Properties predicted by machine learning for real and hypothetical materials:

[ML-r²SCAN shifted to the HSE06 gap] triclinic CsLi₂Zr₂Si₂As₃O₁₇ (space group P-1): static refractive index n(0) = 1.7
[ML-r²SCAN+rVV10 shifted to the HSE06 gap] triclinic B₃₂H₂₈Ag₂F₂N₂O₄ (space group P-1): static refractive index n(0) = 1.8